A fitted model's guesses for real and hypothetical materials (not simulated directly).

Formula; Functional; Remark; Estimated Tauc gap [eV]
amorphous Al80Ti15B5 oxide; ML-r2SCAN with HSE06's shift; "a learned potential made the glass; this method failed a lab check"; 4.33